Estimated by a model fitted to DFT

formula	functional	remark	work of separation [J/m2]
FeB-structured TiB (101)/Ca (111) interface	ML-estimated r²SCAN+rVV10	this method has passed no lab check, and failed one on pairs that react	2.22
Rh(111) on YTaO4(010) (M′-fergusonite structure)	ML-estimated r²SCAN+rVV10	this method failed a lab check: a work of adhesion's change between two substrates	0.96
hexagonal Ti<sub>2</sub>AlC (0001)/tetragonal NbAs (101)	ML-estimated r²SCAN+rVV10	-	3.8
Fm-3m TaC(100) on P63/mmc La(0001)	ML-estimated r²SCAN+rVV10	-	2.48
Fm-3m Pt(111) on F-43m GaAs(111)B	ML-estimated r²SCAN+rVV10	this method failed a lab check: work of separation	2.5
rhombohedral trifluoride-structured AlF<sub>3</sub> (11−20)/Au (001) interface	ML-estimated r²SCAN+rVV10	this method failed a lab check: a work of adhesion's change between two substrates	0.29
Ga-terminated 211 MAX-structured Ti<sub>2</sub>GaC (0001)/CuZn (110) interface	ML-estimated r²SCAN+rVV10	this method has passed no lab check, and failed one on pairs that react	2.62
olivine-structured BeAl<sub>2</sub>O<sub>4</sub> (101)/Rh (111) interface	ML-estimated r²SCAN+rVV10	this method failed a lab check: a work of adhesion's change between two substrates	1.44
hexagonal HfB<sub>2</sub> (0001)/orthorhombic Y<sub>3</sub>Ge<sub>4</sub> (001)	ML-estimated r²SCAN+rVV10	-	3.69
Fm-3m Rb2Se(111) on Pca21 Bi2MoO6(120)	ML-estimated r²SCAN+rVV10	-	0.68
cubic Co<sub>2</sub>MnSi (211)/hexagonal NbN (10-11)	ML-estimated r²SCAN+rVV10	-	3.59
tetragonal PbTiO<sub>3</sub> (100)/skutterudite IrAs<sub>3</sub> (100)	ML-estimated r²SCAN+rVV10	-	0.61
cubic Sc<sub>3</sub>InN (110)/cubic LuMg (100)	ML-estimated r²SCAN+rVV10	-	2.16
B2 TbMg (100)/orthorhombic Ag<sub>3</sub>Sn (001)	ML-estimated r²SCAN+rVV10	-	2.46
monoclinic SrSiO<sub>3</sub> (11-1)/tetragonal ZrO<sub>2</sub> (100)	ML-estimated r²SCAN+rVV10	-	0.83
Fm-3m TaN(100) on Pnma PbCl2(100)	ML-estimated r²SCAN+rVV10	this method failed a lab check: work of separation	1.34
tetragonal Hf<sub>3</sub>Te<sub>2</sub> (001)/tetragonal Pd<sub>4</sub>Se (100)	ML-estimated r²SCAN+rVV10	-	1.46
B-terminated CuAl2-structured Ta<sub>2</sub>B (001)/AgMg (110) interface	ML-estimated r²SCAN+rVV10	this method has passed no lab check, and failed one on pairs that react	2.62
orthorhombic PtGe<sub>2</sub> (110)/anti-bixbyite Mg<sub>3</sub>P<sub>2</sub> (110)	ML-estimated r²SCAN+rVV10	this method failed a lab check: work of separation	1.24
L12 Ni<sub>3</sub>Si (100)/stannite Ag<sub>2</sub>ZnSnS<sub>4</sub> (001)	ML-estimated r²SCAN+rVV10	this method failed a lab check: work of separation	2.89
cubic CoSi (111)/tetragonal WSi<sub>2</sub> (001)	ML-estimated r²SCAN+rVV10	-	4.44
tetragonal Hf<sub>3</sub>Te<sub>2</sub> (001)/tetragonal TiAl (101)	ML-estimated r²SCAN+rVV10	-	1.01
tetragonal Y<sub>2</sub>BiO<sub>2</sub> (001)/cubic BaO (100)	ML-estimated r²SCAN+rVV10	this method failed a lab check: work of separation	1.31
body-centered tetragonal In (101)/trigonal Ni<sub>2</sub>In<sub>3</sub> (10-10)	ML-estimated r²SCAN+rVV10	-	1.94
cubic LaNi<sub>2</sub> (100)/pyrochlore La<sub>2</sub>Sn<sub>2</sub>O<sub>7</sub> (100)	ML-estimated r²SCAN+rVV10	this method failed a lab check: work of separation	4.28
Mo-terminated A15-structured Mo<sub>3</sub>Si (110)/Ni (111) interface	ML-estimated r²SCAN+rVV10	this method has passed no lab check, and failed one on pairs that react	4.48
rhombohedral ZnTiO<sub>3</sub> (0001)/zinc-blende ZnTe (111)B	ML-estimated r²SCAN+rVV10	-	0.96
trigonal Ta<sub>2</sub>C (0001)/cubic Nb<sub>3</sub>Sn (110)	ML-estimated r²SCAN+rVV10	-	4.7
MAX-phase V<sub>2</sub>GaC (0001)/cubic Si (110)	ML-estimated r²SCAN+rVV10	this method failed a lab check: work of separation	4.04
tetragonal ZrO<sub>2</sub> (101)/monoclinic HgCdO<sub>2</sub> (100)	ML-estimated r²SCAN+rVV10	-	1.64
tetragonal AlInAs<sub>2</sub> (100) [zincblende (110)]/tetragonal LaCuOSe (102)	ML-estimated r²SCAN+rVV10	-	0.98
cubic TiW (110) [bcc (110)]/orthorhombic NbB (001)	ML-estimated r²SCAN+rVV10	-	4.81